Source of all values: a machine-learned model estimating the named method's output, not calculations or measurements. Some random noise has been added.

Using surrogate HSE06, we find that the pairing energy (isolated neutral defects minus neutral pair, positive if bound) for N on the Ge sublattice and a vacant Ge site side by side in SiGe (F-43m) is about 2.25 eV.
Entry for vanadium at an interstitial site attached to a monovacancy with four Be substituted in its first shell in Si: surrogate HSE06 interstitial detachment energy (cost of moving the added interstitial far from the cluster, all species neutral) = 2.5 eV.
Surrogate HSE06 binding energy for the nearest-neighbour configuration of a single W interstitial and an interstitial Au atom in SiGe, ordered as zinc blende (the real alloy is random) (remark: all defects neutral): 1.0 eV.
According to surrogate HSE06, the binding energy for a complex of the Br_Ge substitutional defect and P occupying one Si site at nearest-neighbour separation in SiGe, ordered as zinc blende (the real alloy is random) (remark: all defects neutral) equals 1.5 eV.
For the pair binding energy for a single Cl interstitial with the Fe interstitial as its nearest neighbour in Si (remark: all defects neutral), the surrogate HSE06 value is 0.3 eV.
Our surrogate HSE06 estimate of the pair binding energy (neutral charge states, negative if unbound) for the Au interstitial and Al occupying one Ge site on neighbouring sites in Ge (Fd-3m) is 0.88 eV.
In this work, the neutral-pair binding energy for O on the Ge sublattice next to the Ti_i defect in germanium at the surrogate HSE06 level is about 3.19 eV.
System: Se occupying one Si site with a single N interstitial as its nearest neighbour in SiGe, ordered as zinc blende (the real alloy is random); functional: surrogate HSE06; binding energy (energy released when two neutral defects form a neutral pair): 0.9 eV.
Within surrogate HSE06, the pair binding strength (energy by which the neutral pair lies below its separate neutral constituents) for Mg substituting for Ge as a nearest neighbour of C occupying one Si site in SiGe, ordered as zinc blende (the real alloy is random) comes to 1.53 eV.
We report the surrogate HSE06 neutral binding energy (referenced to the two isolated neutral defects, positive if pairing is favoured) for SiGe, ordered as zinc blende (the real alloy is random) containing the Sn_Ge substitutional defect and Li at a site normally held by Si as nearest neighbours as about 0.5 eV.
Next is an extra Ti atom between lattice sites adjacent to Zn at an interstitial site in silicon, where surrogate HSE06 puts the neutral-state binding energy at about 1.20 eV.
Applied to an interstitial Zn atom held at a vacancy decorated with four Se on adjacent substitutional sites in germanium (remark: all defects neutral), surrogate HSE06 gives the stepwise interstitial binding energy as about 1.5 eV.
The surrogate HSE06 result for the trap binding energy (last interstitial only, all species neutral, positive if trapped) of the defect in silicon made by adding an interstitial Mn atom to a vacant site bordered by one C in substitutional positions is 4.27 eV.
